Estimated by a model fitted to DFT

KMgF₃(100) on a ZnAl₂Se₄(100) substrate
functional: ML-estimated r²SCAN+rVV10
interfacial work of separation: 0.21 J m-2

P63/mmc Ta3AlC2(0001) on Pnnm InS(101)
functional: ML-estimated r²SCAN+rVV10
remark: this method failed a lab check: work of separation
interfacial work of separation: 3.02 J m-2

Pm-3m ScPt(110) on P4/mbm Nb3B2(100)
functional: ML-estimated r²SCAN+rVV10
interfacial work of separation: 3.4 J m-2

Ca(111) on a Mo₂C(010) substrate
functional: ML-estimated r²SCAN+rVV10
interfacial work of separation: 2.78 J m-2

Ag₃Sn(001) on a TiAl₃(101) substrate
functional: ML-estimated r²SCAN+rVV10
interfacial work of separation: 2.37 J m-2

CoAl(110)/K-ended KMgF₃(001) interface
functional: ML-estimated r²SCAN+rVV10
remark: this method failed a lab check: a work of adhesion's change between two substrates
interfacial work of separation: 0.3 J m-2

Pb(100) on a SrSe(100) substrate
functional: ML-estimated r²SCAN+rVV10
remark: this method failed a lab check: work of separation
interfacial work of separation: 0.43 J m-2

FeRh(100) on a Cu₆Sn₅(100) substrate
functional: ML-estimated r²SCAN+rVV10
interfacial work of separation: 2.98 J m-2

In(101) on a KMgF₃(100) substrate
functional: ML-estimated r²SCAN+rVV10
remark: this method failed a lab check: work of separation
interfacial work of separation: 0.25 J m-2

NiB(010) on a LuPO₄(110) substrate
functional: ML-estimated r²SCAN+rVV10
remark: this method failed a lab check: work of separation
interfacial work of separation: 0.52 J m-2

TaB(001) on a SiTe₂(011̄1) substrate
functional: ML-estimated r²SCAN+rVV10
interfacial work of separation: 2.64 J m-2

Os(0001) on an YAg(100) substrate
functional: ML-estimated r²SCAN+rVV10
interfacial work of separation: 3.93 J m-2

AlB2-type YSi₂(101̄1) on a LaFeO₃(100) substrate
functional: ML-estimated r²SCAN+rVV10
remark: this method failed a lab check: work of separation
interfacial work of separation: 1.41 J m-2

Pt(001)/WO₂(111) interface
functional: ML-estimated r²SCAN+rVV10
remark: this method has passed no lab check, and failed one on pairs that react
interfacial work of separation: 2.22 J m-2

Ir₂Si(010) on a ThTe(110) substrate
functional: ML-estimated r²SCAN+rVV10
interfacial work of separation: 3.19 J m-2

PdSb₂(111) on a Mo₂GaC(0001) substrate
functional: ML-estimated r²SCAN+rVV10
interfacial work of separation: 3.22 J m-2